Machine-learning estimates, not calculations

Formula  Space group  System  Theory  Remark  Result
tetragonal SrTiO3  I4/mcm  Ca_Ti substitutional defect adjacent to a single Mn interstitial  ML-predicted HSE06  shallow levels aren't counted  ε(-1/-2) − E_V 2.83 eV
c-In2O3  -  Zn_In-V_In complex  surrogate HSE06  shallow levels aren't counted  E(+1/0) − E_VBM 1.03 eV
monoclinic HfO2  -  C in place of one O atom paired with an extra, interstitial Na atom  surrogate HSE06  shallow levels aren't counted  ε(0/-1) − E_V 2.76 eV
cassiterite (SnO2)  -  nearest-neighbor pair of Mg substituting for Sn and F replacing an O atom  estimated HSE06  shallow levels aren't counted  thermodynamic charge transition level (+1/0) from the valence band 0.63 eV
β-Ga2O3  C2/m  nearest-neighbor pair of interstitial C and substitutional Li on the Ga sublattice  ML-estimated HSE06  shallow levels aren't counted  position of the +3/+2 level above the VBM 0.72 eV
silicon  -  Na_i-Si_i pair  ML-predicted HSE06  shallow levels aren't counted  transition level for +1/0 relative to the VBM 0.64 eV
wurtzite ZnO  P63mc  Y on Zn's site next to interstitial N  ML-predicted HSE06  shallow levels aren't counted  transition level above valence band (+1/0) 1.07 eV
hafnon, HfSiO4  -  one Sb atom in place of a host Si atom immediately neighbouring the O interstitial  estimated HSE06  shallow levels aren't counted  +2/+1 level, VBM-referenced 0.44 eV
hexagonal La2O3  -  1NN complex of the Si_La substitutional defect with the Cl-on-O substitution  ML-estimated HSE06  shallow levels aren't counted  E(+4/+2) − E_VBM 0.5 eV
wurtzite AlN  -  Mo_Al substitution next to a Ti atom occupying an Al site  ML-estimated HSE06  shallow levels aren't counted  ε(0/-1) above the valence band maximum 4.49 eV
zinc-blende GaAs  F-43m  Ge on Ga's site next to interstitial Li  surrogate HSE06  shallow levels aren't counted  energy of the +2/0 transition above the valence band top 1.21 eV
α-Al2O3  -  vacancy left by a missing Al atom and Li occupying one Al site on neighbouring sites  surrogate HSE06  shallow levels aren't counted  energy of the +1/0 transition above the valence band top 1.07 eV
h-BN  P63/mmc  C on B's site next to interstitial Cl  ML-HSE06  shallow levels aren't counted  (0/-1) level measured from the valence band maximum 5.09 eV
cubic diamond (C)  -  H at an interstitial site paired with K at a site normally held by C at nearest-neighbour distance  ML-HSE06  shallow levels aren't counted  +1/0 charge-state transition energy above the VBM 0.86 eV
4H-SiC  P63mc  F-on-C substitution immediately neighbouring Mg at a site normally held by Si  ML-estimated HSE06  shallow levels aren't counted  0/-1 thermodynamic level (from VBM) 1.88 eV
rock-salt MgO  -  substitutional Sc on the Mg site and a single I atom replacing O side by side  surrogate HSE06  shallow levels aren't counted  +2/+1 thermodynamic level (from VBM) 5.52 eV
wurtzite GaN  P63mc  F_N-Nb_Ga pair  estimated HSE06  shallow levels aren't counted  position of the +4/+3 level above the VBM 1.14 eV
Si2N2O  Cmc21  complex of Sr substituting for Si and a K_i interstitial  surrogate HSE06  shallow levels aren't counted  transition level for -1/-3 relative to the VBM 6.55 eV
bulk 2H-MoS2  -  Cl at a site normally held by S next to the Mn-on-Mo substitution  ML-HSE06  shallow levels aren't counted  ε(0/-1) above the valence band maximum 1.34 eV
rutile TiO2  P42/mnm  Cr at an interstitial site immediately neighbouring an extra Li atom between lattice sites  surrogate HSE06  shallow levels aren't counted  energy of the +2/+1 transition above the valence band top 2.97 eV
α-quartz SiO2  -  first-neighbour pair formed by S substituting for O and a single Lu atom replacing Si  ML-predicted HSE06  shallow levels aren't counted  transition level above valence band (+4/+3) 0.14 eV
CuAu-I ordered InGaAs2  P-4m2  Ga vacancy beside Mn substituting for In, an ordered alloy  ML-HSE06  shallow levels aren't counted  0/-1 thermodynamic level (from VBM) 0.09 eV
HfZrO4  Pc  H interstitial adjacent to one In atom in place of a host Hf atom, an ordered alloy  surrogate HSE06  shallow levels aren't counted  transition level above valence band (0/-2) 4.17 eV
monoclinic ZrO2  -  1NN complex of C substituting for O with the N interstitial  ML-estimated HSE06  shallow levels aren't counted  location of ε(+5/+3) above the valence band edge 2.13 eV
cubic Y2O3  -  Ca on Y's site next to interstitial Cl  ML-estimated HSE06  shallow levels aren't counted  transition level for -1/-2 relative to the VBM 3 eV
CaF2  Fm-3m  vacancy on the F sublattice as a nearest neighbour of substitutional O on the F site  estimated HSE06  shallow levels aren't counted  +1/0 thermodynamic level (from VBM) 3.37 eV
2H-WSe2  -  single K interstitial in the first coordination shell of the Zr-on-W substitution  ML-predicted HSE06  shallow levels aren't counted  thermodynamic charge transition level (0/-1) from the valence band 0.18 eV
bixbyite Sc2O3  -  1NN complex of the C_O substitutional defect with the Si_Sc substitutional defect  ML-estimated HSE06  shallow levels aren't counted  -1/-3 level, VBM-referenced 5.67 eV
zinc-blende InP  -  As on In's site next to Ga on P's site  ML-HSE06  shallow levels aren't counted  0/-1 level relative to the VBM 1.34 eV
zinc-blende CdTe  -  F occupying one Te site directly beside I substituting for Te  ML-HSE06  shallow levels aren't counted  E(+2/0) − E_VBM 1.14 eV
2H-WS2  P63/mmc  Sr_W substitution beside selenium at a sulfur site  estimated HSE06  shallow levels aren't counted  transition level for 0/-1 relative to the VBM 0.5 eV
beta-Si3N4  P63/m  Ge occupying one Si site adjacent to a single Ta atom replacing Si  ML-HSE06  shallow levels aren't counted  0/-1 level, VBM-referenced 3.87 eV